Within ML-r²SCAN+rVV10, glassy Bi-Zr-Ta-O (cation ratio Bi:Zr:Ta = 59:34:7) (remark: a learned potential made the glass) is found to have a density of 7.53 g/cm^3.

Within ML-r²SCAN+rVV10, glassy Hf-Zr-Bi-La-O (cation ratio Hf:Zr:Bi:La = 53:25:12:10) (remark: a learned potential made the glass) is found to have a density of 8.07 g/cm^3.